Rb2Pu3Ta2NbCrO19 (Pnma)
functional: ML-r²SCAN
hole effective mass: 9 m₀

Sr2Nd2O5 (Pnma, No. 62)
functional: ML-r²SCAN
hole effective mass: 2.1 m₀

YZnGa5O10 (P21/c)
functional: ML-r²SCAN
hole effective mass: 6 m₀

Li2CaGeSe4 (I-42m, No. 121)
functional: ML-r²SCAN
hole effective mass: 0.7 m₀

BaCa(SeO4)2 (P-3m1, No. 164)
functional: ML-r²SCAN
hole effective mass: 4 m₀

Mg2SnO4 (Imma, No. 74)
functional: ML-r²SCAN
hole effective mass: 2.8 m₀

Rb3Tl3ZnH6Se7 (I4/m, No. 87)
functional: ML-r²SCAN
hole effective mass: 1.2 m₀

BaGe4O9 (P-31c, No. 163)
functional: ML-r²SCAN
hole effective mass: 4 m₀